Surrogate-model predictions

cubic niobium-germanium(110) with a cubic nickel monoaluminide (110) overlayer was studied in ML-predicted r2SCAN+rVV10, where its interfacial work of separation equals 3.89 J/m^2.
Within ML-predicted r2SCAN+rVV10, Pm-3m Cu3Au(100) on Pm-3m VIr3(110) is found to have an interfacial work of separation of 4.08 J/m^2.